At the ML-DFT (r2SCAN) level, Y4BiSeS2 in P2/m shows an estimated band gap with spin-orbit coupling of 0.00 eV.

According to ML-DFT (r2SCAN), Cu2Al6Sn in P-3m1 has an estimated band gap with spin-orbit coupling of 0.00 eV.

According to ML-r2SCAN+U, RbThO4 in C2/c has an estimated band gap with spin-orbit coupling of 3.39 eV.

At the ML-hybrid DFT (HSE06) level, FrPd2S3 in R-3m, No. 166 shows an estimated band gap with spin-orbit coupling of 1.74 eV.

According to ML-DFT (r2SCAN), Te2RuSeS2 in P-6m2, No. 187 has an estimated band gap with spin-orbit coupling of 0.10 eV.

At the ML-DFT (r2SCAN) level, Cr3B2Pd7Rh6 in P31m, No. 157 shows an estimated band gap with spin-orbit coupling of 0.00 eV.

At the ML-DFT (r2SCAN) level, Zn6Ga4FeCu9Pt in Pm-3, No. 200 shows an estimated band gap with spin-orbit coupling of 0.00 eV.

According to ML-DFT (r2SCAN), Pt8Ru2Ga in C2/m, No. 12 has an estimated band gap with spin-orbit coupling of 0.00 eV.